Machine-learning estimates, not calculations

Within ML-r²SCAN+rVV10, I4/mmm MoSi2 (101) on Ia-3 Y2O3 (110) (remark: this method failed a lab check: work of separation) is found to have a work of separation per unit area of 1.37 J/m².
Within ML-r²SCAN+rVV10, rutile-type RuO2 (100) covered by Ga (010) (remark: this method has passed no lab check, and failed one on pairs that react) is found to have an interface separation energy of 2.55 J/m².
P-62m TaN (10-10) on Fm-3m LiI (100) was studied in ML-r²SCAN+rVV10 (remark: this method failed a lab check: work of separation), where its work of separation per unit area equals 1.21 J/m².
P-3m1 MgAl2C2 (10-11) on P-3m1 Pr2O3 (0001) was studied in ML-r²SCAN+rVV10, where its work of separation per unit area equals 1.36 J/m².
Within ML-r²SCAN+rVV10, Pm-3m Sr3SnO(100) on P6222 NbGe2(10-10) is found to have a work of separation per unit area of 1.84 J/m².
Aea2 Si2CN4 (100) on Pm-3m CsBr (110) was studied in ML-r²SCAN+rVV10, where its work of separation per unit area equals 0.5 J/m².
Fm-3m HoAs (100) on Pmn2_1 WTe2 (001) was studied in ML-r²SCAN+rVV10, where its work of separation per unit area equals 0.45 J/m².
Within ML-r²SCAN+rVV10, P-6m2 TaN (10-11) on Fm-3m ThGe (100) is found to have a work of separation per unit area of 2.82 J/m².